Estimates for ideal, clean interfaces

[ML-estimated r2SCAN+rVV10] R-3m RbSmO2(10-14) on Ibam Ba2ZnBi2(110): separation work = 0.6 J m-2
[ML-estimated r2SCAN+rVV10] P42/mnm RuO2(100) on Imma BaPbO3(001) (remark: this method failed a lab check: work of separation): separation work = 1.8 J m-2